Estimated by a model fitted to DFT

When a single Ag atom replacing Zn and substitutional Mn on the In site side by side in crystalline InGaZnO4, with Ga and Zn ordered in rows is calculated with estimated HSE06 (remark: shallow levels aren't counted), the transition level above valence band (+2/+1) is 0.15 eV.

We ran ML-estimated HSE06 on fluorine migration by the interstitial mechanism in SiO2 (P3221) (α-quartz, charge +1) and found that its migration barrier is 1.91 eV.

When Br on O's site next to Ga on Sn's site in rutile SnO2 is calculated with estimated HSE06, the energy gain upon Br_O(+1) + Ga_Sn(+1) → Br_O–Ga_Sn(+2) is 1.48 eV.

We ran ML-predicted HSE06 on the B_Ge-P_Ge complex in SiGe, ordered as zinc blende (the real alloy is random) and found that its pair binding energy (B_Ge(-1) + P_Ge(+1) → B_Ge–P_Ge(0)) is 0.2 eV.

When interstitially diffusing Mn carrying total charge +1 in Si3N4 (β-phase) is calculated with ML-estimated r2SCAN, the migration barrier is 0.17 eV.

We ran ML-predicted HSE06 on Sr occupying one In site adjacent to H at an interstitial site in bixbyite In2O3 (Ia-3) and found that its binding energy for E_F pinned at mid-gap is 0.69 eV.

When a complex of bismuth substituting for carbon and iron on the carbon site in 3C-SiC is calculated with ML-predicted HSE06, the fixed-charge binding energy (q = +3) is -0.53 eV.

When K on Si's site next to N on O's site in Si2N2O (Cmc21) is calculated with ML-HSE06 (remark: shallow levels aren't counted), the transition level above valence band (+3/+2) is 0.31 eV.

When the Hf_Zn-Re_Zn complex in sphalerite ZnTe is calculated with estimated HSE06 (remark: shallow levels aren't counted), the transition level above valence band (+2/+1) is 1.12 eV.

We ran surrogate HSE06 on vanadium (V, which isn't a vacancy) on Ge's site next to interstitial Cu in diamond-cubic Ge (Fd-3m) and found that its binding energy (positive if they attract) (vanadium_Ge(-1) + Cu_i(+1) → vanadium_Ge–Cu_i(0)) is 0.76 eV.

We ran ML-estimated HSE06 on substitutional Ag on the Al site paired with substitutional C on the Al site at nearest-neighbour distance in wurtzite AlN (P63mc) and found that its binding energy with pair and constituents neutral is 4.32 eV.

When a nearest-neighbor pair of a W_Zr substitution and B on the Zr site in monoclinic ZrO2 (P21/c) is calculated with estimated HSE06, the defect-pair binding energy for B_Zr(-1) + W_Zr(+2) → B_Zr–W_Zr(+1) is 1 eV.

When the P_O-Ti_Mg complex in rock-salt MgO is calculated with surrogate HSE06, the neutral binding energy is 3.46 eV.

When Nb on Ga's site next to W on Ga's site in wurtzite GaN is calculated with estimated HSE06, the binding energy of the +1 complex is 0.55 eV.

When the Mn interstitial adjacent to substitutional N on the As site in zinc-blende GaAs is calculated with ML-estimated HSE06 (remark: shallow levels aren't counted), the +1/0 ionization level above the VBM is 0.88 eV.

When C on O's site next to interstitial Fe in β-Ga2O3 is calculated with ML-HSE06 (remark: shallow levels aren't counted), the +6/+5 level, VBM-referenced is 1.44 eV.